Estimated by a model fitted to DFT

SrCuAs(10-12) (P63/mmc)/AgGaSe2(110) (I-42d) interface by estimated r²SCAN+rVV10 -> separation work 1.17 J m⁻²
PbF2(111) (Fm-3m)/BaMg2P2(0001) (P-3m1) interface by estimated r²SCAN+rVV10 -> separation work 1.45 J m⁻²
NiSi(001) (Pnma)/RuO2(100) (P42/mnm) interface by estimated r²SCAN+rVV10 -> separation work 2.96 J m⁻²
LaPt2(110) (Fd-3m)/MgSb2O6(100) (P42/mnm) interface by estimated r²SCAN+rVV10 (remark: this method failed a lab check: work of separation) -> separation work 2.56 J m⁻²
I4/mmm TiAl3(101) on Pm-3m ScRh3(100) by estimated r²SCAN+rVV10 -> separation work 5.18 J m⁻²
YIr2(111) (Fd-3m)/TaRu(110) (P4/mmm) interface by estimated r²SCAN+rVV10 -> separation work 4.19 J m⁻²
I4/mmm Th2N2Te(102) on P63/mmc SrCuAs(0001) by estimated r²SCAN+rVV10 -> separation work 1.19 J m⁻²
P-6m2 TaN(10-11) on P63/mmc Ti(0001) by estimated r²SCAN+rVV10 -> separation work 4.51 J m⁻²
KPrS2(0001) (R-3m)/KLaS2(10-11) (R-3m) interface by estimated r²SCAN+rVV10 -> separation work 0.54 J m⁻²
Ru(0001)/rutile-type IrO2(110) interface by estimated r²SCAN+rVV10 (remark: this method has passed no lab check, and failed one on pairs that react) -> ideal work of separation (W_sep) 2.99 J m⁻²
TiTc(110) (Pm-3m)/Ti2C(100) (Fd-3m) interface by estimated r²SCAN+rVV10 -> separation work 4.02 J m⁻²
I4/mcm Mo5Si3(101) on R-3m Ba2PCl(0001) by estimated r²SCAN+rVV10 (remark: this method failed a lab check: work of separation) -> separation work 0.87 J m⁻²
ZrGe(010) (Pnma)/ZrB12(110) (Fm-3m) interface by estimated r²SCAN+rVV10 -> separation work 3.3 J m⁻²
ScB2(11-20) (P6/mmm)/V(100) (Im-3m) interface by estimated r²SCAN+rVV10 -> separation work 4.49 J m⁻²
Ti(10-10) (P63/mmc)/BaNbO3(100) (Pm-3m) interface by estimated r²SCAN+rVV10 -> separation work 3.11 J m⁻²
Rb2HgO2(001) (I4/mmm)/RuP2(101) (Pnnm) interface by estimated r²SCAN+rVV10 -> separation work 0.38 J m⁻²
F-43m BeS(110) on C2/c Nb2O5(100) by estimated r²SCAN+rVV10 -> separation work 1.2 J m⁻²
B2O3(01-11) (P3121)/RuSi(110) (P213) interface by estimated r²SCAN+rVV10 -> separation work 0.31 J m⁻²
NiSi2(111) (Fm-3m)/InS(010) (Pnnm) interface by estimated r²SCAN+rVV10 (remark: this method failed a lab check: work of separation) -> separation work 1.24 J m⁻²
P63/mmc Be(10-10) on F-43m GaAs(110) by estimated r²SCAN+rVV10 (remark: this method failed a lab check: work of separation) -> separation work 1.33 J m⁻²
Im-3m Na(111) on P42/mnm TaO2(100) by estimated r²SCAN+rVV10 -> separation work 1.05 J m⁻²
KLaO2(0001) (R-3m)/InSiTe3(0001) (P-31m) interface by estimated r²SCAN+rVV10 -> separation work 0.46 J m⁻²
HfB2(10-11) (P6/mmm)/Hf(0001) (P63/mmc) interface by estimated r²SCAN+rVV10 -> separation work 4.51 J m⁻²
PbTiO3(100) (P4mm)/ZnSe(100) (F-43m) interface by estimated r²SCAN+rVV10 -> separation work 1.11 J m⁻²
Im-3m Ra(100) on C2/m Al2O3(100) by estimated r²SCAN+rVV10 (remark: this method failed a lab check: work of separation) -> separation work 0.41 J m⁻²
AgMg(110)/FeB-type TiSi(210) interface by estimated r²SCAN+rVV10 (remark: this method has passed no lab check, and failed one on pairs that react) -> ideal work of separation (W_sep) 1.98 J m⁻²
ScAl3(111) (Pm-3m)/Cu3Al(001) (Pmmn) interface by estimated r²SCAN+rVV10 -> separation work 2.81 J m⁻²
W2B(001) (I4/mcm)/Gd2BiO2(001) (I4/mmm) interface by estimated r²SCAN+rVV10 -> separation work 3.78 J m⁻²
NbGa3(001) (I4/mmm)/HfW2(111) (Fd-3m) interface by estimated r²SCAN+rVV10 -> separation work 4.86 J m⁻²
Be(10-11) (P63/mmc)/Mg(10-10) (P63/mmc) interface by estimated r²SCAN+rVV10 -> separation work 1.78 J m⁻²
V2AlC(0001) (P63/mmc)/TmAu(111) (Pm-3m) interface by estimated r²SCAN+rVV10 -> separation work 3.26 J m⁻²
CaF2(111) (Fm-3m)/SnO(001) (P4/nmm) interface by estimated r²SCAN+rVV10 -> separation work 0.2 J m⁻²